{"compound": "Pt3Sn(111) on MgCO3(10−14) (calcite structure)", "method": "ML-r²SCAN+rVV10", "remark": "this method failed a lab check", "contact angle [deg]": 136}
{"compound": "Pd(001) on a V2C(111) substrate", "method": "ML-r²SCAN+rVV10", "remark": "this method failed a lab check", "contact angle [deg]": 7}
{"compound": "Pb(111) on a V2C(111) substrate", "method": "ML-r²SCAN+rVV10", "remark": "this method failed a lab check", "contact angle [deg]": 0}
{"compound": "Tl(0001) on Li3PO4(110) (lithiophosphate structure)", "method": "ML-r²SCAN+rVV10", "remark": "this method failed a lab check", "contact angle [deg]": 111}
{"compound": "Tl(0001) on a CaF2(111) substrate", "method": "ML-r²SCAN+rVV10", "remark": "this method failed a lab check", "contact angle [deg]": 112}
{"compound": "Al3Sc(111) on SiO2(101) (α-cristobalite structure)", "method": "ML-r²SCAN+rVV10", "remark": "this method failed a lab check", "contact angle [deg]": 144}
{"compound": "Zn(0001) on an Y2Si2O7(111) substrate", "method": "ML-r²SCAN+rVV10", "remark": "this method failed a lab check", "contact angle [deg]": 92}
{"compound": "Bi(0001) on a C-ended W2C(110) substrate", "method": "ML-r²SCAN+rVV10", "remark": "this method failed a lab check", "contact angle [deg]": 0}
{"compound": "Cu3Au(111) on a MgF2(101) substrate", "method": "ML-r²SCAN+rVV10", "remark": "this method failed a lab check", "contact angle [deg]": 134}
{"compound": "Co(0001) on a Mo-ended Mo3Si(001) substrate", "method": "ML-r²SCAN+rVV10", "remark": "this method failed a lab check", "contact angle [deg]": 54}
{"compound": "Cu(111) on a MoB(110) substrate", "method": "ML-r²SCAN+rVV10", "remark": "this method failed a lab check", "contact angle [deg]": 31}
{"compound": "Sb(0001) on a Sc2O3(110) substrate", "method": "ML-r²SCAN+rVV10", "remark": "this method failed a lab check", "contact angle [deg]": 61}
{"compound": "Cu(001) on NbSi2(0001) (C40 structure)", "method": "ML-r²SCAN+rVV10", "remark": "this method failed a lab check", "contact angle [deg]": 40}
{"compound": "Al(111) on TiSi-ended Ti5Si3(0001) (Mn5Si3 structure)", "method": "ML-r²SCAN+rVV10", "remark": "this method failed a lab check", "contact angle [deg]": 0}
{"compound": "Pt(001) on a WSi2(101) substrate", "method": "ML-r²SCAN+rVV10", "remark": "this method failed a lab check", "contact angle [deg]": 18}
{"compound": "Ba(110) on a RhSi(110) substrate", "method": "ML-r²SCAN+rVV10", "remark": "this method failed a lab check", "contact angle [deg]": 0}
{"compound": "Ta(110) on SnO2(101) (rutile structure)", "method": "ML-r²SCAN+rVV10", "remark": "this method failed a lab check", "contact angle [deg]": 57}
{"compound": "Pd(001) on an Al-ended LiAlO2(101) substrate", "method": "ML-r²SCAN+rVV10", "remark": "this method failed a lab check", "contact angle [deg]": 107}
{"compound": "Os(0001) on a Sr-ended SrZrO3(010) substrate", "method": "ML-r²SCAN+rVV10", "remark": "this method failed a lab check", "contact angle [deg]": 137}
{"compound": "Cu(111) on ZrO2(110) (polar orthorhombic hafnia structure)", "method": "ML-r²SCAN+rVV10", "remark": "this method failed a lab check", "contact angle [deg]": 107}
{"compound": "La(111) on a MoB2(10−14) substrate", "method": "ML-r²SCAN+rVV10", "remark": "this method failed a lab check", "contact angle [deg]": 0}
{"compound": "Pb(001) on a ZnO(11−20) substrate", "method": "ML-r²SCAN+rVV10", "remark": "this method failed a lab check", "contact angle [deg]": 62}
{"compound": "Al(111) on a BaSO4(100) substrate", "method": "ML-r²SCAN+rVV10", "remark": "this method failed a lab check", "contact angle [deg]": 128}
{"compound": "Sc(0001) on a CaCO3(10−14) substrate", "method": "ML-r²SCAN+rVV10", "remark": "this method failed a lab check", "contact angle [deg]": 96}